Machine-learning estimates for known or invented materials (not simulated directly):

With ML-r2SCAN+rVV10, we obtain for a-Sr–Hf–Al–O (14.9 at.% Sr, 12.9 at.% Hf, 12.5 at.% Al and 59.6 at.% O) (remark: a learned potential made the glass) a Young modulus of 91 GPa.
With ML-r2SCAN+rVV10, we obtain for a-Si–Al–B–O–N (18.9 at.% Si, 16.8 at.% Al, 6.3 at.% B, 29 at.% O and 29 at.% N) (remark: a learned potential made the glass) a Young modulus of 165 GPa.
With ML-r2SCAN+rVV10, we obtain for a-In–Ga–Zn–O (21.2 at.% In, 15.5 at.% Ga, 4.1 at.% Zn and 59.2 at.% O) (remark: a learned potential made the glass) a Young modulus of 109 GPa.
Calculations on a-Si–Zn–O (29.8 at.% Si, 5.3 at.% Zn and 64.9 at.% O) with ML-r2SCAN+rVV10 (remark: a learned potential made the glass) yield a Young modulus of 62 GPa.
Calculations on amorphous TiZrB alloy (atomic ratio Ti:Zr:B = 56:27:17) with ML-DFT (r2SCAN) (remark: a learned potential made the glass; the modulus is about 15% above a fully relaxed glass's) yield a Young modulus of 98 GPa.
Calculations on a-Si–Al–B–O–N (19.6 at.% Si, 14.9 at.% Al, 4.7 at.% B, 45.7 at.% O and 15.2 at.% N) with ML-r2SCAN+rVV10 (remark: a learned potential made the glass) yield a Young modulus of 122 GPa.
With ML-r2SCAN+rVV10, we obtain for a-InSnSe (atomic ratio In:Sn:Se = 12:10:78) (remark: a learned potential made the glass) a Young modulus of 20 GPa.
Calculations on a-Ge–Hf–In–O (23.6 at.% Ge, 8.1 at.% Hf, 2 at.% In and 66.3 at.% O) with ML-r2SCAN+rVV10 (remark: a learned potential made the glass) yield a Young modulus of 71 GPa.
With ML-r2SCAN+rVV10, we obtain for amorphous Si97Mg3 oxynitride with 50% N (remark: a learned potential made the glass) a Young modulus of 163 GPa.
With ML-r2SCAN+rVV10, we obtain for a-GeSiTe (atomic ratio Ge:Si:Te = 13:34:53) (remark: a learned potential made the glass) a Young modulus of 25 GPa.
With ML-r2SCAN+rVV10, we obtain for amorphous Se57W43 at 2.468 g/cm³ (remark: a learned potential made the glass) a Young modulus of 74 GPa.
Calculations on a-Al–Zr–O–N (31.8 at.% Al, 10 at.% Zr, 39 at.% O and 19.2 at.% N) with ML-r2SCAN+rVV10 (remark: a learned potential made the glass) yield a Young modulus of 168 GPa.
Calculations on a-Ga–B–Nb–O (14.1 at.% Ga, 12.7 at.% B, 9.4 at.% Nb and 63.8 at.% O) with ML-r2SCAN+rVV10 (remark: a learned potential made the glass) yield a Young modulus of 66 GPa.
With ML-r2SCAN+rVV10, we obtain for amorphous Si49Hf30Al21 oxynitride with 50% N (remark: a learned potential made the glass) a Young modulus of 161 GPa.
Calculations on a-Hf–Zr–Al–Ga–O (13.2 at.% Hf, 12.9 at.% Zr, 5.2 at.% Al, 3.5 at.% Ga and 65.2 at.% O) with ML-r2SCAN+rVV10 (remark: a learned potential made the glass) yield a Young modulus of 142 GPa.
Calculations on a-TaSiNH (atomic ratio Ta:Si:N:H = 5:58:17:20, density 2.205 g/cm³) with ML-r2SCAN+rVV10 (remark: a learned potential made the glass) yield a Young modulus of 102 GPa.